These calculated values have been blurred a little, so none is exact

{"formula": "corundum (Al2O3)", "case": "oxygen–lanthanum defect pair (O_i–La_Al)", "xc": "approximate HSE06", "(+/0) thermodynamic transition level above the valence band edge [eV]": 1.54}
{"formula": "monoclinic HfO2", "case": "tungsten–carbon defect pair (W_Hf–C_O)", "xc": "approximate HSE06", "remark": "C_O–W_Hf can rearrange into a lower defect", "association energy ((C_O-W_Hf)^{2-} formed from C_O^{2-} + W_Hf^{0}, positive means attraction) [eV]": 0.69}